Surrogate-model predictions for possibly hypothetical materials:

1. Sr4CdHgO6 in P-3m1: ML-r2SCAN+rVV10 heat of formation -2.34 eV/atom
2. tetragonal BaIr<sub>2</sub>In<sub>7</sub> in I4/mmm: ML-r2SCAN electron-phonon resistivity at 300 K 27.4 μΩ·cm
3. monoclinic Sr<sub>6</sub>SeS<sub>5</sub> in C2/m, Se-site vacancy, in the growth that favours it most: ML-r2SCAN+rVV10 with HSE06 band edges (remark: further charges may be stable) formation energy with the Fermi level at midgap -0.80 eV
4. trigonal Ac<sub>2</sub>SnO in P3<sub>1</sub>21, Ho-on-Ac substitution: ML-r2SCAN with HSE06 band edges (remark: further charges may be stable; 4f levels left out) (0/+) charge transition level above the VBM 0.01 eV
5. trigonal K<sub>2</sub>PbF<sub>6</sub>(0001) surface in P-3m1, from the bulk band edges: ML-HSE06 valence band maximum below the vacuum level 9.94 eV
6. bilayer Sn5AlCl2: ML-r2SCAN+rVV10 (remark: this method failed a lab check) ideal work of separation 0.273 J/m^2
7. hexagonal close-packed Os, dilute Co impurity: ML-r2SCAN dissolution energy from the elemental solute 0.78 eV
8. rhombohedral Sc<sub>2</sub>TaCo<sub>9</sub> in R-3m: ML-r2SCAN Drude plasma energy ħΩ_p 2.91 eV
9. trigonal Cs<sub>2</sub>SnSb<sub>2</sub>S<sub>6</sub> in P-3: ML-HSE06 predicted energy gap 1.95 eV
10. Y4Ca2O in P21/m: ML-r2SCAN bulk elastic modulus 35.7 GPa
11. In3NbS6 in P3m1: ML-r2SCAN+rVV10 Drude plasma energy ħΩ_p 0.90 eV
12. Rh(001) on a rhombohedral perovskite-type LaAlO<sub>3</sub>(11−20) substrate: ML-r2SCAN+rVV10 with HSE06 band edges electron Schottky barrier 2.04 eV
13. monoclinic PdRh<sub>2</sub>F<sub>8</sub> in P2<sub>1</sub>/c: ML-r2SCAN+U electron band mass 8.4 mₑ
14. GaTaO4 in Pnc2, Ni on Ga's site: an ML model of the study of a defect (r2SCAN, against HSE06's band edges) (remark: further charges may be stable) defect formation energy at mid-gap under the most favorable growth conditions 0.34 eV
15. orthorhombic ordered PdSn<sub>0.5</sub>Ge<sub>0.5</sub> in Pmn2<sub>1</sub>: ML-r2SCAN heat of formation -0.44 eV/atom
16. RuAl(110) [Pm-3m] deposited on AgInSe<sub>2</sub>(103) [I-42d]: ML-r2SCAN+rVV10 with HSE06 band edges (remark: this method failed a lab check) electron Schottky barrier -0.07 eV
17. tetragonal HfCu<sub>4</sub>Si<sub>2</sub> in P4<sub>2</sub>/mnm, neutral Si-site vacancy, Si-rich: ML-r2SCAN E<sub>form</sub> 2.09 eV
18. orthorhombic SrSc<sub>2</sub>O<sub>4</sub> in P222<sub>1</sub>, at 300 K: ML-r2SCAN isotopically pure lattice thermal conductivity 5.4 W/mK
19. cubic ScZr<sub>3</sub>N<sub>4</sub>(1 0 0) surface in Pm-3m: ML-r2SCAN DFT-r2SCAN OH adsorption energy -1.91 eV
20. a-SiO<sub>2</sub>/(Ho,Pr)O<sub>x</sub>/a-HfO<sub>2</sub> (Ho:Pr = 75:25 in the interlayer): ML-r2SCAN (remark: a learned potential made the glass; this method failed a lab check; the HfO2 is largely crystalline) threshold voltage shift -0.417 V
21. 1L-WSe<sub>2</sub>/amorphous B<sub>0.8</sub>Hf<sub>0.2</sub>O<sub>1.6</sub> interface: ML-r2SCAN with hybrid band edges (remark: a learned potential made the glass; this method failed a lab check) CBO (insulator minus the semiconductor) 2.30 eV
22. CaMn2Cr3Se2O12 in P-1, neutral Ca vacancy, Ca-rich: ML-r2SCAN+U E<sub>form</sub> 8.24 eV
23. orthorhombic PtRuPd<sub>14</sub> in Amm2: ML-r2SCAN Drude plasma energy ħΩ_p 4.38 eV
24. tetragonal V<sub>2</sub>Au<sub>3</sub> in P4/nmm, Au diffusion via vacancies, path: the easiest: ML-r2SCAN on a learned potential's paths migration energy 0.52 eV